Surrogate-model predictions (not simulated directly):

ML-DFT-r2SCAN run on MoNiSi4 in P4/mmm finished: vF,rms = 6.66 ×10⁵ m/s
ML-DFT-r2SCAN run on Sc5Ir in P-3 finished: vF,rms = 1.75 ×10⁵ m/s
ML-DFT-r2SCAN run on In6VIr in Amm2 finished: vF,rms = 4.16 ×10⁵ m/s
ML-DFT-r2SCAN run on La2Zn3Si in Fmmm finished: vF,rms = 2.80 ×10⁵ m/s
ML-DFT-r2SCAN run on SrIn5 in P6/mmm finished: vF,rms = 9.1 ×10⁵ m/s
ML-DFT-r2SCAN run on F3Au4Ag2 in C2/m finished: vF,rms = 8.1 ×10⁵ m/s
ML-DFT-r2SCAN run on Sr4Rh3Fe in Pmm2 finished: vF,rms = 3.26 ×10⁵ m/s
ML-DFT-r2SCAN run on Y2Ag3Al5 in Ibam finished: vF,rms = 5.79 ×10⁵ m/s
ML-r2SCAN+rVV10 run on Sr6AuAs2N in P21/c finished: vF,rms = 2.41 ×10⁵ m/s
ML-DFT-r2SCAN run on TiRh4Sc2As in P4/mmm finished: vF,rms = 3.73 ×10⁵ m/s
ML-DFT-r2SCAN run on Eu9Pd2Se6F17 in I4/mmm finished: vF,rms = 0.618 ×10⁵ m/s
ML-r2SCAN+rVV10 run on Nd6TeAs9Se2 in R-3m finished: vF,rms = 7.83 ×10⁵ m/s
ML-DFT-r2SCAN run on Li5La4As4Rh5 in P4/mmm finished: vF,rms = 3.76 ×10⁵ m/s
ML-DFT-r2SCAN run on MgZr18N5 in I4/mmm finished: vF,rms = 2.12 ×10⁵ m/s
ML-DFT-r2SCAN run on MgFe2Be2 in P4/mbm finished: vF,rms = 3.31 ×10⁵ m/s
ML-DFT-r2SCAN run on Cr8C3S4F in R-3m finished: vF,rms = 2.00 ×10⁵ m/s